# ML estimates for materials that may not exist (not simulated directly)

* Ti₂PdSb [P4/mmm]: ML-DFT (r2SCAN) lightness (L*) 76
* Mn₃₂Al₇ZnIr₈ [Amm2]: ML-DFT (r2SCAN) lightness (L*) 78
* Mg₉InSn₂ [P4/mmm]: ML-DFT (r2SCAN) lightness (L*) 90
* TiCuZnSn [Pmmm]: ML-DFT (r2SCAN) lightness (L*) 75
* Cu₄Ni₇Sn₄Ge₄Pd [P2₁/m]: ML-r²SCAN+rVV10 lightness (L*) 79
* Nb₂Ir₃Ru [R-3m]: ML-DFT (r2SCAN) lightness (L*) 84
* CaAu₈Al₄ [I4/mmm]: ML-DFT (r2SCAN) lightness (L*) 87
* Sr₆In₂Ga [Fmmm]: ML-DFT (r2SCAN) lightness (L*) 83
* BeMnAs₂ [P4/nmm]: ML-DFT (r2SCAN) lightness (L*) 77
* Ca₂Mg₃Si [R-3m]: ML-DFT (r2SCAN) lightness (L*) 83
* NbNiPdIn [F-43m]: ML-DFT (r2SCAN) lightness (L*) 76
* CoPdSi4 [R-3m]: ML-DFT (r2SCAN) lightness (L*) 67
* MnNb₂Rh [I-4m2]: ML-DFT (r2SCAN) lightness (L*) 82
* ScNb₂C₃ [Pnma]: ML-DFT (r2SCAN) lightness (L*) 70
* AgW3 [Im-3m]: ML-r²SCAN+rVV10 lightness (L*) 80
* Ba₂Ca₆CuPd [Pn-3]: ML-r²SCAN+rVV10 lightness (L*) 82